Estimates from a network trained on simulations for possibly hypothetical materials (not calculations):

- Hf5Ge3/3C-SiC(100): ML-r²SCAN interface energy per unit area 1.81 J/m2
- Nb3Pt/zinc sulfide (001): ML-r²SCAN interface energy per unit area 0.68 J/m2
- zirconium disilicide/zinc oxide (000-1): ML-r²SCAN interface energy per unit area -2.94 J/m2
- titanium aluminum carbide 312/aluminum phosphide (001): ML-r²SCAN interface energy per unit area -0.38 J/m2